Neural-network predictions for known or invented materials

When Sn23.9In4.6W4.2O67.3 glass is calculated with ML-r2SCAN+rVV10 (remark: a learned potential made the glass), the Young's modulus of elasticity is 112 GPa. When amorphous Y–Hf–Zr–O (20.2 at.% Y, 9.9 at.% Hf, 6.6 at.% Zr and 63.3 at.% O) is calculated with ML-r2SCAN+rVV10 (remark: a learned potential made the glass), the Young's modulus of elasticity is 127 GPa. We ran ML-r2SCAN+rVV10 on amorphous Ta75Ga13Al8Se4 oxide (remark: a learned potential made the glass) and found that its Young's modulus of elasticity is 88 GPa. When Si–B–O–N glass (29.1 at.% Si, 11.9 at.% B, 24.8 at.% O and 34.2 at.% N) is calculated with ML-r2SCAN+rVV10 (remark: a learned potential made the glass), the Young's modulus of elasticity is 151 GPa. When Si21.5B13.3Zn1.1O64.1 glass is calculated with ML-r2SCAN+rVV10 (remark: a learned potential made the glass), the Young's modulus of elasticity is 45.2 GPa. When Ta16Bi12.4Te4.3O67.3 glass is calculated with ML-r2SCAN+rVV10 (remark: a learned potential made the glass), the Young's modulus of elasticity is 65 GPa. When glassy FeCoB (atomic ratio Fe:Co:B = 49:33:18) is calculated with ML-r2SCAN (remark: a learned potential made the glass; the modulus is about 15% above a fully relaxed glass's), the Young's modulus of elasticity is 174 GPa. We ran ML-r2SCAN+rVV10 on SiC:H glass (19 at.% Si, 61 at.% C and 20 at.% H, ρ = 1.889 g/cm³) (remark: a learned potential made the glass) and found that its Young's modulus of elasticity is 114 GPa.